Surrogate-model predictions

At the ML-predicted HSE06 level, the 1NN complex of one Be atom in place of a host Mg atom with the Ga_O substitutional defect in rock-salt MgO (remark: shallow levels aren't counted) shows a transition level above valence band (+5/+3) of 1.22 eV. At the estimated HSE06 level, substitutional silicon on the gallium sublattice next to a missing gallium atom in hexagonal GaN shows a neutral binding energy of 2.66 eV. At the estimated HSE06 level, one H atom in an interstitial position with the Cu_i defect as its nearest neighbour in α-quartz SiO2 (remark: shallow levels aren't counted) shows a 0/-2 ionization level above the VBM of 7.19 eV. According to surrogate r2SCAN, Zr substituting Be and migrating via a Be vacancy carrying total charge 0 in BeO (space group P63mc) (wurtzite) has a hopping barrier for long-range diffusion of 2.4 eV. At the ML-HSE06 level, a nearest-neighbor pair of a Cu_i interstitial and Bi on the C site in diamond shows a neutral complex dissociation energy of 2.06 eV. According to ML-HSE06, the Ag_Zr-V_O complex in monoclinic ZrO2 (remark: shallow levels aren't counted) has a +2/+1 transition level relative to the CBM (downward) of 4.71 eV. According to ML-estimated r2SCAN, mobile interstitial Sn carrying total charge +4 in β-Si3N4 has a migration barrier of 0.47 eV. At the ML-HSE06 level, interstitial Cu beside substitutional Cu on the C sublattice in 4H-SiC shows a pair binding energy at total charge -2 of 2.27 eV. According to ML-predicted HSE06, titanium substituting for hafnium beside cadmium substituting for hafnium in monoclinic HfO2 has a binding energy (positive if they attract) (Cd_Hf(-1) + Ti_Hf(0) → Cd_Hf–Ti_Hf(-1)) of 0.3 eV. According to ML-estimated HSE06, zinc at a gallium site beside germanium on the gallium site in β-Ga2O3 (remark: shallow levels aren't counted) has a E(+1/0) − E_VBM of 0.61 eV. At the estimated HSE06 level, substitutional Te on the O site as a nearest neighbour of one Se atom in place of a host O atom in wurtzite ZnO (space group P63mc) shows a pair binding energy (Se_O(0) + Te_O(0) → Se_O–Te_O(0)) of 0.07 eV. According to ML-predicted HSE06, a nearest-neighbor pair of a Be atom at an interstitial site and substitutional N on the O sublattice in quartz-type GeO2 has a binding energy, neutral complex from neutral partners of 3.12 eV.